Output of a DFT surrogate for known or invented materials (not calculations):

* SrYAgTeSe2 (Cmcm), at 300 K: ML-r²SCAN isotopically pure κ$_{ph}$ 1.34 W/(m·K)
* Ni$_{15}$O$_{24}$Ti$_{4}$ (P$\bar{3}$m1), at 300 K: ML-r2SCAN+U isotopically pure κ$_{ph}$ 11.8 W/(m·K)
* Mg2ZnTeS2 (Cmc21), at 300 K: ML-r²SCAN isotopically pure κ$_{ph}$ 9.5 W/(m·K)
* S$_{5}$Sr$_{6}$Te (C2/m), at 300 K: ML-r2SCAN+rVV10 isotopically pure κ$_{ph}$ 5.6 W/(m·K)
* Ba$_{2}$Br$_{2}$F$_{8}$GdLu (P$\bar{1}$), at 300 K: ML-r²SCAN isotopically pure κ$_{ph}$ 1.02 W/(m·K)
* barium vanadium trisulfide (Pnma): ML-r²SCAN r2SCAN-BTE orientationally averaged lattice thermal conductivity at room temperature in the isotopically pure limit 1.39 W/(m·K)
* Cs$_{2}$DyLuS$_{2}$Se$_{2}$ (Cm): ML-r2SCAN+rVV10 r2SCAN-BTE orientationally averaged lattice thermal conductivity at room temperature in the isotopically pure limit 2.45 W/(m·K)
* PZn (P2$_{1}$/c), temperature: 300: ML-r²SCAN r2SCAN-BTE orientationally averaged lattice thermal conductivity at room temperature in the isotopically pure limit 4.9 W/(m·K)
* Cs8K6In2Os3S4O28 (C2/m), at 300 K: ML-r²SCAN isotopically pure κ$_{ph}$ 0.66 W/(m·K)
* NaInGa2Br8 (P-3), at 300 K: ML-r2SCAN+rVV10 isotopically pure κ$_{ph}$ 0.293 W/(m·K)
* O$_{6}$SnTaZn$_{2}$ (Pmm2), at 300 K: ML-r2SCAN+U isotopically pure κ$_{ph}$ 2.30 W/(m·K)
* AsGe$_{3}$NaTe$_{5}$ (R3m): ML-r2SCAN+rVV10 r2SCAN-BTE orientationally averaged lattice thermal conductivity at room temperature in the isotopically pure limit 0.82 W/(m·K)
* Li$_{2}$O$_{7}$RaSb$_{2}$ (R32), at 300 K: ML-r²SCAN isotopically pure κ$_{ph}$ 3.8 W/(m·K)
* CoGeK$_{2}$Li$_{12}$Te$_{8}$ (P$\bar{1}$), temperature: 300: ML-r²SCAN r2SCAN-BTE orientationally averaged lattice thermal conductivity at room temperature in the isotopically pure limit 0.79 W/(m·K)
* CaLa2O4 (Fd-3m): ML-r²SCAN r2SCAN-BTE orientationally averaged lattice thermal conductivity at room temperature in the isotopically pure limit 7.6 W/(m·K)
* Cu$_{9}$K$_{2}$S$_{2}$Se$_{4}$Tl (R3), temperature: 300: ML-r²SCAN r2SCAN-BTE orientationally averaged lattice thermal conductivity at room temperature in the isotopically pure limit 0.42 W/(m·K)